# Surrogate-model predictions for possibly hypothetical materials (not first-principles results)

We ran ML-HSE06 on orthorhombic ScSi$_{14}$O$_{22}$F$_{15}$ in #31 and found that its estimated E$_{gap}$ is 7.22 eV. When orthorhombic CeBeY$_{2}$N$_{4}$ in #63 is calculated with ML-HSE06, the estimated E$_{gap}$ is 1.37 eV. When monoclinic NiInS$_{2}$ in #9 is calculated with ML-HSE06, the estimated E$_{gap}$ is 1.16 eV. We ran ML-HSE06 on Pm12Hg3S2O4 in C2 (remark: 4f levels left out) and found that its estimated E$_{gap}$ is 0.00 eV. When tetragonal SrIr$_{3}$GaPd$_{2}$ in #129 is calculated with ML-HSE06, the estimated E$_{gap}$ is 0.00 eV. When orthorhombic Te$_{8}$Ge$_{2}$Sn in #22 is calculated with ML-HSE06, the estimated E$_{gap}$ is 0.34 eV. We ran ML-evGW0 on YPSe3S in P-1 and found that its estimated E$_{gap}$ is 2.86 eV. When monoclinic Ca$_{2}$LaNbO$_{6}$ in #14 is calculated with ML-HSE06, the estimated E$_{gap}$ is 4.92 eV. When ScInGeBr6 in P312 is calculated with ML-HSE06, the estimated E$_{gap}$ is 2.99 eV. When monoclinic BeCoSbAs$_{2}$Se$_{5}$ in #14 is calculated with ML-HSE06, the estimated E$_{gap}$ is 1.20 eV. When monoclinic CaCdGa$_{8}$As$_{8}$O$_{2}$ in #8 is calculated with ML-HSE06, the estimated E$_{gap}$ is 1.09 eV. When trigonal FeHfRuO$_{6}$ in #163 is calculated with ML-HSE06, the estimated E$_{gap}$ is 2.05 eV.